Estimates for ideal, clean interfaces

At the estimated r2SCAN+rVV10 level, Fd3̄m LaRh₂(110) deposited on Fd3̄m YPt₂(110) shows a work of separation of 4.08 J/m².

At the estimated r2SCAN+rVV10 level, Fm3̄m LaN(100) deposited on Fm3̄m BaF₂(111) shows a work of separation of 0.65 J/m².